Q: What does ML-r2SCAN give for V3Sn2Ga3 in Cmcm?
A: The ε_2 at 5 eV excluding the intraband (Drude) term is 13.9.

Q: What does ML-r2SCAN give for BaCe2Cr2Sn5Rh in Immm?
A: The logarithmic volume derivative of the magnetic moment is 0.57.

Task: estimate the ML-r2SCAN result for La3NGe2 in C2/m.
Answer: ε_2 at 3 eV excluding the intraband (Drude) term 11.8

Q: What does ML-r2SCAN give for ScRhCoP2 in I-4m2?
A: The C12 is 115 GPa.

Task: estimate the ML-r2SCAN result for SrRu4O8 in P-6m2.
Answer: maximum on-site magnetic moment 0.83 Bohr magnetons

Task: estimate the ML-r2SCAN result for MgCo4Sc6 in I-42m.
Answer: Pugh's ratio B/G 2.78

Q: What does ML-r2SCAN+rVV10 give for C3HHg2Br3O3 in C2/c?
A: The estimated slope of the minimum direct gap vs. ln(V/V_0) is 0.74 eV.

Task: estimate the ML-r2SCAN result for Sr2HfRh3 in P212121.
Answer: lowest plasmon frequency 10.0 eV

Task: estimate the ML-r2SCAN result for Al6O5 in C2/m.
Answer: C44 85.7 GPa

Task: estimate the ML-r2SCAN+U result for AmFeF6 in Fm-3m.
Answer: E(next same-spin CB) − E(lowest CB) 0.15 eV

Task: estimate the ML-r2SCAN result for Zn3Al in R-3m.
Answer: opaque-surface solar absorptance α_sol 10.4 %

Q: What does ML-r2SCAN give for Sr4Zn3Al in Pmm2?
A: The R(550 nm) is 55.9 %.

Q: What does ML-r2SCAN+rVV10 give for amorphous Al56Si25Hf19 oxide (remark: a learned potential made the glass)?
A: The mean bond length ⟨d⟩ is 1.845 Å.

Q: What does ML-r2SCAN give for Hf3NiPt2Al3 in Immm?
A: The R(450 nm) is 51.3 %.

Q: What does ML-r2SCAN give for Y5Mg4Pd in P4/mmm?
A: The real part of the dielectric function at 633 nm is -3.1.

Q: What does ML-r2SCAN give for Ti3Mn2Co in P4/mmm?
A: The opaque-surface solar absorptance α_sol is 43.1 %.